an ML model of a learned potential predicts that a-Si–Y–La–O–N (20.5 at.% Si, 13.7 at.% Y, 6 at.% La, 38.3 at.% O and 21.5 at.% N) has a density of 4.35 g/cm3. ML-hybrid DFT (HSE06) predicts that Bi2Au5F21 (P-1, triclinic) has a predicted bandgap energy of 3.55 eV. ML-hybrid DFT (HSE06) predicts that BaNaTh5Sb6 (P-3m1, trigonal) has a predicted bandgap energy of 0.00 eV. ML-r2SCAN+rVV10 with HSE06 band edges predicts that KHoS2(10-14) on Y2O3(110) (remark: 4f levels left out) has a valence band offset E_v(KHoS2) − E_v(Y2O3) of 1.76 eV. ML-DFT (r2SCAN) gives K2AlTiO3N (R3, rhombohedral) an ε_∞ (r2SCAN) of 3.24. ML-r2SCAN+U gives Ni2CoTeO6 (P2_1/c, monoclinic) an orientation-averaged linear expansion coefficient α(300 K) of 8.4 10⁻⁶/K. ML-DFT (r2SCAN) predicts that a-GeTeSe (atomic ratio Ge:Te:Se = 25:66:9) (remark: a learned potential made the glass) has a static dielectric constant of 24.6. ML-DFT (r2SCAN) gives a dilute Nb solute in body-centered cubic Ta an enthalpy of solution from the pure element of 0.06 eV. ML-DFT (r2SCAN) gives a stack with a mixed oxide of lanthanum (75%) and cesium (25%) between amorphous SiO2 and amorphous HfO2 (remark: a learned potential made the glass; this method failed a lab check; the HfO2 is largely crystalline) a threshold voltage shift of -0.960 V. ML-PBEsol+U predicts that K4Rb4Sb4H15F5 (Pc) has a static ε_r of 7.9. ML-DFT (r2SCAN) predicts that Tl2Ga2Sb2O7 (P-3m1, trigonal) has an effective mass of electrons of 0.64 m₀. ML-r2SCAN+rVV10 gives a neutral vacancy on the O sublattice in SrGa2O(ScO3)2 (R-3c, rhombohedral) (O-rich chemical potentials) a defect formation energy of 4.33 eV.